Estimates for ideal, clean interfaces

According to ML-r²SCAN+rVV10, K₂Te(110) [Fm3̄m] on LaScO₃(100) [Pnma] has a work of separation of 0.81 J/m².

According to ML-r²SCAN+rVV10, Al(110) [Fm3̄m] on InGaN₂(010) [Pmc2₁] [wurtzite (10-10)] (remark: this method failed a lab check: work of separation) has a work of separation of 2.37 J/m².

According to ML-r²SCAN+rVV10, CdO(100) [Fm3̄m] on Cs₂TeCl₆(100) [Fm3̄m] has a work of separation of 0.22 J/m².

According to ML-r²SCAN+rVV10, Ca₂SnO₄(010) [Pbam] on RbGeI₃(110) [Pm3̄m] has a work of separation of 0.55 J/m².